Properties predicted by machine learning for known or invented materials

Calculations on samarium magnesium oxide (Sm2MgO4) in Fd-3m, cubic with ML-r²SCAN yield a ΔHf of -3.3 eV/atom. Calculations on the Pb-Bi compound Pb5Bi4 in C2/m, monoclinic with ML-r2SCAN+rVV10 yield a ΔHf of 0.0 eV/atom.